Surrogate-model predictions

Cu(111) in contact with antifluorite-type Li2O(110) | surrogate r2SCAN+rVV10 (remark: this method failed a lab check: a work of adhesion's change between two substrates) | work of separation: 1.19 J/m²
Fd-3m SrPd2(100) on I-42d CuInTe2(001) | surrogate r2SCAN+rVV10 (remark: this method failed a lab check: work of separation) | work of separation: 2.1 J/m²
P6/mmm LaZn5(11-21) on Pm-3m LaMg(111) | surrogate r2SCAN+rVV10 | work of separation: 2.06 J/m²
Cs2TeCl6(100) (Fm-3m) grown on GeO2(01-11) (P3121) | surrogate r2SCAN+rVV10 | work of separation: 0.4 J/m²
Ti5Te4(100) (I4/m) grown on TlInS2(0001) (P63/mmc) | surrogate r2SCAN+rVV10 (remark: this method failed a lab check: work of separation) | work of separation: 0.5 J/m²
WN(10-10) (P-6m2) grown on MgGeO3(110) (C2/c) | surrogate r2SCAN+rVV10 (remark: this method failed a lab check: work of separation) | work of separation: 0.79 J/m²
BaO(100) (Fm-3m) grown on PbBrF(001) (P4/nmm) | surrogate r2SCAN+rVV10 | work of separation: 0.3 J/m²
Ti9Se2(010) (Pbam) grown on BaSe(100) (Fm-3m) | surrogate r2SCAN+rVV10 (remark: this method failed a lab check: work of separation) | work of separation: 0.91 J/m²